Predictions of a model fitted to DFT for possibly hypothetical materials

We ran ML-r2SCAN on the (Ge_Rh + Rh_Ge) defect complex in Rh₄Y₃Ge₄ (space group Immm) (charge: 0) and found that its formation energy of a close antisite pair is 1.32 eV.